ML estimates for materials that may not exist (not simulated directly)

ML-PBE0 run on Gd₂Te₄O₁₁ in C2/c finished: predicted minimum vertical gap between the valence and conduction bands = 5.35 eV
ML-hybrid DFT (HSE06) run on MgGa₂Se₄ in P2/m finished: predicted minimum vertical gap between the valence and conduction bands = 1.98 eV
ML-r²SCAN+U run on Mg3NiBi2Sc2Mo4O16 in P2/m finished: predicted minimum vertical gap between the valence and conduction bands = 1.84 eV
ML-hybrid DFT (HSE06) run on Sm₂Th₂UO₁₀ in P6₃mc (remark: 4f levels left out) finished: predicted minimum vertical gap between the valence and conduction bands = 3.56 eV
ML-hybrid DFT (HSE06) run on TbSc₂₁Cu₄W₂O₄₄ in Cm (remark: 4f levels left out) finished: predicted minimum vertical gap between the valence and conduction bands = 1.97 eV
ML-hybrid DFT (HSE06) run on Ba₂SrWN₄ in Pmmn finished: predicted minimum vertical gap between the valence and conduction bands = 2.63 eV
ML-hybrid DFT (HSE06) run on Ba₂CuMgLa₂F₁₄ in P1̄ finished: predicted minimum vertical gap between the valence and conduction bands = 5.33 eV
ML-hybrid DFT (HSE06) run on SrCa2Ge3N6 in P-3m1 finished: predicted minimum vertical gap between the valence and conduction bands = 2.87 eV